ML-r2SCAN+rVV10 gives Ag21S79 glass (remark: a learned potential made the glass) a Young's modulus E of 22.7 GPa.
ML-r2SCAN+D3 predicts that Si31Sb8Te42Se19 glass (remark: a learned potential made the glass) has a predicted band gap excluding tail states of 1.56 eV.
ML-r2SCAN+rVV10 with HSE06 band edges predicts that Na(110) on In2O3(11−20) (corundum structure) has a barrier height ΦBn of -0.74 eV.
ML-DFT (r2SCAN) predicts that VSr2O4Br in No. 57 has a K0 of 57 GPa.
ML-DFT (r2SCAN) predicts that the (110) surface of MgFe3P2 in C2/m has an E_vac − EF of 3.73 eV.
ML-hybrid DFT (HSE06) predicts that CuYCaTe2S in No. 8 has an electronic dielectric constant of 7.56.
ML-HSE06 + SOC gives InAs0.375P0.3125Sb0.3125/In0.1875Ga0.8125As0.25Sb0.75, strained to GaSb (001) (remark: this method failed a lab check) a conduction band offset of In0.1875Ga0.8125As0.25Sb0.75 with respect to InAs0.375P0.3125Sb0.3125 of 0.32 eV.
ML-r2SCAN+rVV10 gives CaMgPb2Te5 in No. 139 a ΔHf of -0.71 eV atom⁻¹.
ML-r2SCAN, quasi-harmonic to first order gives LuLaTeO6 in No. 19 a direction-averaged linear expansion coefficient αL(300 K) computed with the r2SCAN functional of 5.7 10⁻⁶/K.
ML-DD-RSH-CAM predicts that F vacancy in BiTaO3F2 in Cmcm (remark: further charges may be stable) has a (−/0) level relative to the valence band maximum of 5.43 eV.
ML-r2SCAN+rVV10 with HSE06 band edges gives Pm-3m HfRu(110)/P-3m1 BaMg2Bi2(10-11) (remark: this method failed a lab check) a barrier height ΦBn of 0.24 eV.
ML-r2SCAN+rVV10 with HSE06 band edges gives the R-3 CaPtF6(01-12)/I-42d CuGaSe2(110) heterojunction a valence band offset of CaPtF6 with respect to CuGaSe2 of -3.51 eV.